Estimated by a model fitted to DFT

Task: estimate the ML-HSE06 result for a nearest-neighbor pair of silicon in place of one carbon atom and palladium in place of one silicon atom in 4H-SiC (space group P63mc) (remark: shallow levels aren't counted).
Answer: location of ε(+1/0) above the valence band edge 0.88 eV

Q: What does surrogate HSE06 give for the first-neighbour pair formed by Sn at a site normally held by Si and one Fe atom in an interstitial position in diamond cubic Si (space group Fd-3m) (remark: shallow levels aren't counted)?
A: The (+1/0) level measured from the valence band maximum is 0.79 eV.